GeHfO4 [Cmmm, orthorhombic]
functional: ML-r2SCAN shifted to the HSE06 gap
index of refraction for c-polarized light (589 nm): 2.10

Cu2GaNi3 [P-3m1, trigonal]
functional: ML-r²SCAN
450 nm reflectance: 50.3 %

Li2Cu2Si [R-3m]
functional: ML-r²SCAN
cell volume per atom: 12.5 Å³ per atom

MnNb6PaSi5 [P-62m, hexagonal]
functional: ML-r²SCAN
spin polarisation of the current: -7 %

Rb7Sr3P7H14O21 [P4/mmm]
functional: ML-r2SCAN with spin–orbit coupling
valence-band spin-splitting coefficient α: 0.0000 eV Å

Ta4Ti [R-3m, rhombohedral]
functional: ML-r²SCAN
estimated band gap including spin-orbit coupling: 0.00 eV

PtTe8Ti4 [P-3m1, trigonal]
functional: ML-r²SCAN
absorptive part ε_2 of the interband dielectric function averaged from 800 to 2500 nm: 27.3

Al3MgRu12 [P4/mmm, tetragonal]
functional: ML-r²SCAN
633 nm reflectance: 70.3 %

CeInSb3Mo [Cmcm]
functional: ML-r2SCAN+rVV10
interband contribution to ε_2 at 1.5 eV: 24.6

ScF2 [Fm-3m]
functional: ML-r²SCAN
Re ε_r at 633 nm wavelength: -1.4

Li8TiSb4 [Fd-3m], at 300 K
functional: ML-r2SCAN+rVV10
median mean free path (MFP) of heat-conducting phonons: 42 nm

MoS5W [P21, monoclinic]
functional: ML-r2SCAN+U+rVV10
maximum on-site magnetic moment: 0.73 μ_B

Pt9Rh4Sc7Zn2 [C2, monoclinic]
functional: ML-r²SCAN
interband contribution to ε_2 at 3 eV: 14.7

Ba7Ge4S20Sr2 [Aem2, orthorhombic]
functional: ML-r2SCAN+rVV10 shifted to the HSE06 gap
ideal solar cell efficiency η (thickness L = 0.5 μm, direct absorption): 2.2 %

PdTa6Ti [Amm2, orthorhombic]
functional: ML-r²SCAN
lowest volume plasmon energy E_p: 21.8 eV

D022 NbGa3 (001) on cubic RbCaF3 (100)
functional: ML-r2SCAN+rVV10 with HSE06 band edges
remark: this method failed a lab check
hole barrier height: 6.06 eV